Estimates from a network trained on simulations for possibly hypothetical materials

We ran ML-DFT-r2SCAN on Ba3MgSi3PdO10 [P-1] (at 300 K) and found that its phonon thermal conductivity of the isotopically pure crystal is 2.62 W/(m·K).
When SrAl2Si4O12 [Cccm] is calculated with ML-DFT-r2SCAN, the mean κ_lat at room temperature with no phonon–isotope scattering (r2SCAN phonon BTE) is 4.3 W/(m·K).
We ran ML-DFT-r2SCAN on C12H14N4 [P-1] and found that its mean κ_lat at room temperature with no phonon–isotope scattering (r2SCAN phonon BTE) is 2.11 W/(m·K).
When K4Zn2SnSi [Amm2] is calculated with ML-DFT-r2SCAN, the mean κ_lat at room temperature with no phonon–isotope scattering (r2SCAN phonon BTE) is 0.93 W/(m·K).
We ran ML-DFT-r2SCAN on Mg2ThO4 [C2/m] and found that its mean κ_lat at room temperature with no phonon–isotope scattering (r2SCAN phonon BTE) is 9.9 W/(m·K).
When bismuth ferrite (BiFeO3) [Cc] (at 300 K) is calculated with ML-r2SCAN+U, the phonon thermal conductivity of the isotopically pure crystal is 2.15 W/(m·K).
We ran ML-DFT-r2SCAN on strontium orthogermanate (Sr2GeO4) [Pna21] (at 300 K) and found that its phonon thermal conductivity of the isotopically pure crystal is 1.42 W/(m·K).
We ran ML-DFT-r2SCAN on ErYSeO6 [I-43m] (at 300 K) and found that its phonon thermal conductivity of the isotopically pure crystal is 6.1 W/(m·K).
We ran ML-DFT-r2SCAN on MgGeSe2 [P-4m2] and found that its mean κ_lat at room temperature with no phonon–isotope scattering (r2SCAN phonon BTE) is 6.1 W/(m·K).
When CaZnGaSi5As2 [P-3m1] (temperature: 300) is calculated with ML-DFT-r2SCAN, the mean κ_lat at room temperature with no phonon–isotope scattering (r2SCAN phonon BTE) is 12.9 W/(m·K).
We ran ML-DFT-r2SCAN on TmCuS2 [R-3m] (temperature: 300) and found that its mean κ_lat at room temperature with no phonon–isotope scattering (r2SCAN phonon BTE) is 7.2 W/(m·K).
We ran ML-DFT-r2SCAN on Rb4KF5 [I4/m] (at 300 K) and found that its phonon thermal conductivity of the isotopically pure crystal is 1.75 W/(m·K).
We ran ML-DFT-r2SCAN on Ba2Lu2Hf2Ge2O13 [C2/c] (at 300 K) and found that its phonon thermal conductivity of the isotopically pure crystal is 2.79 W/(m·K).
When CaY6Si8O26 [C2/m] is calculated with ML-DFT-r2SCAN, the mean κ_lat at room temperature with no phonon–isotope scattering (r2SCAN phonon BTE) is 3.6 W/(m·K).
We ran ML-DFT-r2SCAN on Ba2Zn2SiO10 [P-1] (temperature: 300) and found that its mean κ_lat at room temperature with no phonon–isotope scattering (r2SCAN phonon BTE) is 1.85 W/(m·K).
We ran ML-DFT-r2SCAN on Li4Sc2Se5 [Cmmm] and found that its mean κ_lat at room temperature with no phonon–isotope scattering (r2SCAN phonon BTE) is 2.93 W/(m·K).
When lithium disilicate (Li2Si2O5) [Ccc2] is calculated with ML-r2SCAN+rVV10, the mean κ_lat at room temperature with no phonon–isotope scattering (r2SCAN phonon BTE) is 9.6 W/(m·K).
We ran ML-DFT-r2SCAN on Li3BaCaPN4 [P21] and found that its mean κ_lat at room temperature with no phonon–isotope scattering (r2SCAN phonon BTE) is 3.00 W/(m·K).
When cadmium metaphosphate (CdP2O6) [C2/c] is calculated with ML-DFT-r2SCAN, the mean κ_lat at room temperature with no phonon–isotope scattering (r2SCAN phonon BTE) is 1.96 W/(m·K).
When ScFe5Mo2Au2O18 [C2/c] (at 300 K) is calculated with ML-r2SCAN+U, the phonon thermal conductivity of the isotopically pure crystal is 3.5 W/(m·K).
We ran ML-DFT-r2SCAN on HoSbTe3 [R-3m] (temperature: 300) and found that its mean κ_lat at room temperature with no phonon–isotope scattering (r2SCAN phonon BTE) is 1.96 W/(m·K).
When Li2MgCrRe2Ga6P12 [P31m] is calculated with ML-DFT-r2SCAN, the mean κ_lat at room temperature with no phonon–isotope scattering (r2SCAN phonon BTE) is 7.6 W/(m·K).
We ran ML-r2SCAN+rVV10 on Cs3Re2S4 [Pnma] (at 300 K) and found that its phonon thermal conductivity of the isotopically pure crystal is 0.49 W/(m·K).
We ran ML-r2SCAN+U on SrEu2F6 [Pa-3] (at 300 K) and found that its phonon thermal conductivity of the isotopically pure crystal is 2.37 W/(m·K).